Machine-learning estimates (not first-principles results):

Formula & Space group & Case & Method & Remark & Result \\
\hline
Ca2SiSe4 & Pnma & Fe on Si's site & ML-hybrid DFT (HSE06) & further charges may be stable & (+/0) thermodynamic transition level above the valence band edge 0.13 eV \\
AuInPtTe3 & Cmcm & tellurium–gold anti-site defect pair, charge: 0 & ML-DFT (r2SCAN) & - & energy required to interchange two atoms on nearby lattice sites 1.36 eV \\
O2Rb2Zn & I4/mmm & - & ML-hybrid DFT (HSE06) & - & predicted electronic band gap 3.64 eV \\
In0.875Al0.125As0.0625P0.9375/In0.75Al0.25P on InP(001) & - & - & ML-HSE06 + SOC & this method failed a lab check & valence band step from the second layer to the first layer 0.04 eV \\
Al3Mn5(10-11) surface & P6_3/mcm & - & ML-DFT (r2SCAN) & - & work function Φ 4.11 eV \\
amorphous Ge87Ti8Nb5 oxide & - & - & ML-r2SCAN+rVV10 & a learned potential made the glass & E_form -1.88 eV/atom \\
AsCuS & Pnma & - & ML-DFT (r2SCAN) & without LO-TO splitting & highest Γ-point phonon frequency 369 1/cm \\
glassy Sc–Ge–Se–S (33 at.% Sc, 12 at.% Ge, 46 at.% Se and 9 at.% S) & - & - & an ML model of a learned potential & - & mass density ρ_m 4.16 g/cm³ \\